Estimates from a network trained on simulations for possibly hypothetical materials

Compound; Symmetry; Case; Theory; Remark; Result
Y5Si3 in contact with β-Ga2O3 (-201); -; -; ML-r2SCAN; -; interfacial energy per unit area (γ_int) -4.74 J/m2
Cs2Li2PuS4; C2/m; -; ML-HSE06 with spin-orbit coupling where it matters, averaged at 300 K, over all directions; -; ⟨m_h*⟩ (HSE06) 1.97 m_e
BaClF5(-111); P-1; -; ML-r2SCAN; -; ionization potential 7.72 eV
Al3La on amorphous HfO2 with 2 O/nm² between them; -; -; ML-r2SCAN; "a learned potential made the glass; this method failed a lab check"; effective work function 3.45 eV
Dy2O2Se; P3121; -; ML-r2SCANh; without LO-TO splitting; highest-frequency Γ mode without LO–TO splitting 530 1/cm
Ir2ZnBa3O9; P63/mmc; 300 K; ML-r2SCAN+U; -; isotopically pure lattice thermal conductivity 2.57 W m-1 K-1
RbMnS2O8(10-1); C2/m; -; ML-r2SCAN+U; -; ionization potential 7.62 eV
Dy2O2Al; P4/mbm; neutral O vacancy, O-rich; ML-r2SCAN; -; defect formation energy 6.42 eV
TaRbCs2Te4; I-42m; -; ML-r2SCAN+rVV10; -; conduction-band effective mass 0.85 m_e
In6PtK; P4/mmm; -; ML-r2SCAN; -; estimated band-gap energy 0.00 eV
BaGe6; Cmcm; neutral Ge monovacancy (V_{Ge}), Ge-rich limit; ML-r2SCAN; -; defect formation energy 0.37 eV
Cu3Au (111)/B-terminated ScB2 (11−21) (aluminium diboride type) stack; -; -; ML-r2SCAN+rVV10; this method failed a lab check; interfacial cleavage energy 3.27 J/m2
YNa3O3(100); P-1; from the bulk band edges; ML-HSE06; -; ionization potential 4.42 eV
Sb (0001) on a KPrTe2 (10-11) substrate, coincidence cell 4; -; -; ML-r2SCAN+rVV10 with HSE06 band edges; "this method failed a lab check; 4f levels left out"; electron Schottky barrier 0.71 eV
Rb2Se3 (010)/CuAlS2 (101) interface; -; -; ML-r2SCAN+rVV10; this method failed a lab check; work of separation (WoS) 0.57 J/m2
ScBiS3; Pnma; -; ML-r2SCAN; -; electronic part of the relative permittivity at the r²SCAN level 8.6
amorphous Si43Al33Ca24 oxynitride with 41% N; -; -; ML-r2SCAN+rVV10; a learned potential made the glass; ρ 2.92 g/cm³
Rh; Fm-3m; Rh migration by the vacancy mechanism, path: the easiest; ML-r2SCAN on a learned potential's paths; -; E_m 1.90 eV
CuPd (110)/YF3 (111) (β-YF3 type) stack; -; -; ML-r2SCAN+rVV10 with HSE06 band edges; -; electron Schottky barrier 4.59 eV
sodium metavanadate; I-42d; -; ML-r2SCAN; -; electronic part of the relative permittivity at the r²SCAN level 3.02
GaLiC(110); F-43m; -; ML-r2SCAN+rVV10; -; ionization potential 3.57 eV
VP in contact with Ga2AsP (110); -; -; ML-r2SCAN; -; interfacial energy per unit area (γ_int) 1.56 J/m2
Bi3Se4; Pm-3m; -; ML-r2SCAN+rVV10; -; shear modulus of elasticity 10.0 GPa
MoMgN2; P63mc; neutral N monovacancy (V_{N}), N-rich limit; ML-r2SCAN; -; defect formation energy 3.55 eV